{"compound": "Rh3SiPt4", "space_group": "Cmmm, #65", "method": "ML-r²SCAN", "ħω_p [eV]": 4.76}
{"compound": "Fm-3m GeTe(100) on R-3m RbSmO2(10-14)", "method": "ML-r2SCAN+rVV10 with HSE06 band edges", "remark": "4f levels left out", "VBO (film relative to the substrate) [eV]": 2.53}
{"compound": "La (001)/Bi2O3 (010) (bismite type)", "method": "ML-r2SCAN+rVV10 with HSE06 band edges", "n-type Schottky barrier [eV]": 0.81}
{"compound": "magnesium titanate (MgTiO3)", "space_group": "Aem2, #39", "method": "ML-r²SCAN", "E_f [eV atom⁻¹]": -3.18}
{"compound": "cadmium antimonide (CdSb)", "space_group": "Pbca, #61", "method": "ML-r2SCAN+rVV10", "CBM effective mass [mₑ]": 0.162}
{"compound": "Mg2P7Br", "space_group": "P-31m", "method": "ML-r2SCAN+rVV10", "estimated band gap Eg [eV]": 1.91}
{"compound": "Y4Ni11In20", "space_group": "C2/m, #12", "method": "ML-rev-vdW-DF2", "E_f [eV atom⁻¹]": -0.34}
{"compound": "HfW2 on CdS(10-10)", "method": "ML-r2SCAN with HSE06 band edges", "remark": "this method failed a lab check", "n-type Schottky barrier [eV]": 0.07}
{"compound": "Th5GeS4", "space_group": "I4/m, #87", "system": "(001) face", "method": "an ML model of the study of adsorption in HSE06+D4 (starting from r2SCAN's structures)", "OH adsorption energy (HSE06+D4) [eV]": -1.68}
{"compound": "La0.5Bi0.5InO3/BaTi0.25Ge0.75O3 heterojunction on a (001) Ba0.5Sr0.5TiO3 substrate", "method": "an ML model of a dielectric-dependent hybrid + SOC", "remark": "this method failed a lab check", "VBO (first layer relative to the second layer) [eV]": 0.84}
{"compound": "melt-quenched amorphous In–Ga–Ge–Te (16 at.% In, 11 at.% Ga, 50 at.% Ge and 23 at.% Te)", "method": "ML-r2SCAN with HSE06's shift", "remark": "a learned potential made the glass; this method failed a lab check", "estimated Tauc bandgap Eg [eV]": 0.34}
{"compound": "melt-quenched amorphous yttrium indium oxide (Y0.62In0.38O1.5)", "method": "ML-r²SCAN", "remark": "a learned potential made the glass", "DC dielectric constant": 17.7}
{"compound": "K3VO3S", "space_group": "P21/m, #11", "system": "substitutional N on the S site", "method": "ML-r2SCAN with HSE06 band edges", "remark": "further charges may be stable", "charge-state transition level (0/1-) referenced to the VBM [eV]": 2.21}
{"compound": "Pt2ZnAl", "space_group": "P4/mmm, #123", "system": "(110) face", "method": "ML-r2SCAN+rVV10", "workfunction [eV]": 4.91}
{"compound": "YSc2Ga4Ge2Si2", "space_group": "Immm, #71", "method": "ML-r²SCAN", "bulk modulus [GPa]": 86}
{"compound": "ZnSb2S4", "space_group": "P21/c, #14", "system": "Sb self-interstitial, under the most favorable growth conditions for the defect", "method": "ML-r2SCAN+rVV10 with HSE06 band edges", "remark": "further charges may be stable", "ΔHf (EF = E_VBM + Eg/2) [eV]": 1.69}
{"compound": "ZnS0.625Te0.375/Al0.4375Ga0.5625As heterojunction on a (001) GaAs substrate", "method": "ML-HSE06 + SOC", "remark": "this method failed a lab check", "CBO (second layer relative to the first layer) [eV]": 0.20}
{"compound": "Ca2Y(CO3)2F3", "space_group": "Pbcn", "method": "ML-r²SCAN", "CBM effective mass [mₑ]": 4.4}
{"compound": "KC2O3N2H3", "space_group": "R3, #146", "method": "ML-r²SCAN", "static k value": 4.83}
{"compound": "IrMg gate electrode on amorphous HfO2", "method": "ML-r²SCAN", "remark": "a learned potential made the glass", "rigid work of separation [J/m^2]": 2.73}
{"compound": "PtHf2Se6", "space_group": "C2/c", "method": "ML-r2SCAN+rVV10, without spin-orbit coupling, over all directions", "CBM effective mass [mₑ]": 0.75}
{"compound": "I4/mmm SnF4(001) on P21/c Sr2B2O5(001)", "method": "ML-r2SCAN+rVV10 with HSE06 band edges", "VBO (film relative to the substrate) [eV]": -4.51}
{"compound": "La5Y5Ag2S16", "space_group": "F-43m, #216", "method": "ML-r²SCAN", "CBM effective mass [mₑ]": 0.96}
{"compound": "Ca6N3HCl2", "space_group": "P-3m1, #164", "method": "ML-HSE06", "estimated band gap Eg [eV]": 3.37}